{"compound": "PdBi2/h-BN monolayer contact", "method": "ML-r²SCAN+rVV10", "unrelaxed work of separation [J/m²]": 0.27}
{"compound": "monolayer WS2 on Ti3C2Cl2", "method": "ML-r²SCAN+rVV10", "unrelaxed work of separation [J/m²]": 0.29}
{"compound": "VN(100)/ZrS2 monolayer contact", "method": "ML-r²SCAN+rVV10", "unrelaxed work of separation [J/m²]": 0.86}
{"compound": "TaN(110)/SnSe2 monolayer contact", "method": "ML-r²SCAN+rVV10", "unrelaxed work of separation [J/m²]": 5.54}
{"compound": "Os(0001)/GaTe monolayer contact", "method": "ML-r²SCAN+rVV10", "unrelaxed work of separation [J/m²]": 1.24}
{"compound": "Cu3Au(111)/MoSSe monolayer (Se side down) contact", "method": "ML-r²SCAN+rVV10", "unrelaxed work of separation [J/m²]": 0.75}
{"compound": "monolayer ZrS2 on Ag(111)", "method": "ML-r²SCAN+rVV10", "unrelaxed work of separation [J/m²]": 0.85}
{"compound": "Pt(110)/MoSi2N4 monolayer contact", "method": "ML-r²SCAN+rVV10", "unrelaxed work of separation [J/m²]": 0.72}